Crystal; Functional; Remark; Density [g/cm³]
amorphous In–Zr–B–O–N (36.7 at.% In, 5.4 at.% Zr, 3.2 at.% B, 22.4 at.% O and 32.2 at.% N); ML-r²SCAN+rVV10; a learned potential made the glass; 6.45
amorphous Y–B–W–O (26.7 at.% Y, 11.4 at.% B, 1.2 at.% W and 60.7 at.% O); ML-r²SCAN+rVV10; a learned potential made the glass; 4.74
amorphous Sr–Mg–Zr–O (30 at.% Sr, 15 at.% Mg, 3.4 at.% Zr and 51.7 at.% O); ML-r²SCAN+rVV10; a learned potential made the glass; 4.18
amorphous Co73Fe11B16; ML-DFT-r2SCAN; a learned potential made the glass; 8.35